compound, symmetry, case, functional, lattice thermal conductivity κL for 100 nm grains [W/m·K]
HgIn₄As₄S, R3m, 300 K, ML-r2SCAN+rVV10, 2.51
Pb₁₉Ti₆RuO₁₄I₃₆, P3, 300 K, ML-r2SCAN meta-GGA, 0.378
Ca₂Mn₄O₉F₂, C2/m, 300 K, ML-r2SCAN meta-GGA, 7.5
CuZn₂Br₆, P2₁/c, 300 K, ML-r2SCAN meta-GGA, 0.49
RbZn₄AsP₂, R3̄m, 300 K, ML-r2SCAN meta-GGA, 1.26
Sr₂BiAlS₅, Cmc2₁, 300 K, ML-r2SCAN meta-GGA, 1.17
RaTaSbO6, P-31c, at 300 K, ML-r2SCAN meta-GGA, 3.09
Cu2GeO4, Pbam, at 300 K, ML-r2SCAN+U, 7.9
Na2Nd2SnO7, R-3c, at 300 K, ML-r2SCAN meta-GGA, 1.86
Lu2NiMnO6, P21/c, at 300 K, ML-r2SCAN+U, 3.84
Nd₇Mn₉O₂₈, Pm, 300 K, ML-r2SCAN meta-GGA, 3.00
La4MnSi3O13, P63, at 300 K, ML-r2SCAN+U, 1.49
HgCd₂Te₂S, Cmc2₁, 300 K, ML-r2SCAN+rVV10, 0.56
Ca2La2Zn4O11, Cmmm, at 300 K, ML-r2SCAN+U, 2.13
TaS2Br2, C2/m, at 300 K, ML-r2SCAN+rVV10, 2.99
AgTbO2, I41/amd, at 300 K, ML-r2SCAN meta-GGA, 3.40